Surrogate-model predictions

With ML-DFT-HSE06, we obtain for a Cl–Pt defect pair (Cl_C–Pt_Si) in 4H-SiC a binding energy (> 0 is attractive) for Cl_C⁰ + Pt_Si¹⁻ → (Cl_C-Pt_Si)¹⁻ of 3.59 eV.